Rough figures, taken from calculations and perturbed at random.

For the CBM of BeO relative to CaSnO3 for P63mc BeO(0001)A on R-3 CaSnO3(0001), the approximate r²SCAN+rVV10 with HSE06 band edges value is about 6.7 eV.
Question: For Te dissolved in Ni at 800 K, what is the ΔG_seg at grain boundaries in approximate r2SCAN meta-GGA? Answer: about -0.82 eV.
Density functional theory with approximate r2SCAN meta-GGA puts the change in the band discontinuities ΔEv and ΔEc (In0.5Al0.5As minus In0.5Ga0.5As) for In0.5Al0.5As on (001) In0.5Ga0.5As with N substitution for As at the interface (impurity sheet density 1.44×10¹⁴ cm⁻²) at 0.04 eV.
With exchange and correlation described by approximate r²SCAN with HSE06 band edges, the p-type barrier height for LaGe on InAs(001) (remark: this method failed its lab check) is about 1.1 eV.
Going by approximate r2SCAN meta-GGA, the relative energy (N site in the 2nd atomic layer of GaN vs. main interface site) for In0.25Ga0.75N on (0001) GaN with O substitution for N at the interface (impurity sheet density 2.85×10¹⁴ cm⁻²) should be 0.37 eV.
This section concerns N on O's site next to Si on Ge's site in rutile GeO2 (P42/mnm), whose Eb (Fermi energy at the conduction band edge, energy released on pairing) in approximate HSE06 hybrid DFT is about 0.1 eV.
For Ti/4H-SiC(000-1) (remark: this method failed its lab check), we find the approximate r²SCAN with HSE06 band edges p-type barrier height to be about 2.60 eV.
The (5+/4+) thermodynamic transition level above the valence band edge that approximate HSE06 hybrid DFT assigns to a complex of a N-for-O substitution and a Si-for-Sc substitution in cubic Sc2O3 is about 1.36 eV.
Based on approximate r2SCAN meta-GGA, the ΔG_seg at grain boundaries for Sr-doped hcp-Co at 800 K is estimated at -1.91 eV.
The entry for F hopping between interstitial positions in diamond-cubic Si (q = -1) records the approximate HSE06 hybrid DFT Em (3D) as about 0.42 eV.
Evaluating the CBM of BN relative to In2Se3-oct for a bilayer with BN on top of In2Se3-oct with approximate r²SCAN+rVV10 with HSE06 band edges gives about 4.0 eV.
The approximate r2SCAN meta-GGA energy of segregation to the interface from within In0.25Ga0.75As for In0.25Ga0.75As on (001) GaAs with P substitution for As at the interface (impurity sheet density 1.56×10¹⁴ cm⁻²) is 0.05 eV.
System: B replacing Ge or Si at the interface between Si0.75Ge0.25 and the Si(001) substrate (impurity sheet density 1.69×10¹⁴ cm⁻²) (remark: the alloy is an ordered stand-in); functional: approximate r2SCAN meta-GGA; partitioning energy (bulk Si0.75Ge0.25 minus bulk Si): about -0.08 eV.
Method: approximate r2SCAN meta-GGA; property: minimum energy found with respect to the nearest pair for charge -1 and defect–defect distance 3.86 Å; structure: a complex of a Ga-for-Al substitution and a N-for-O substitution in α-Al2O3 (No. 167); value: about 0.23 eV.
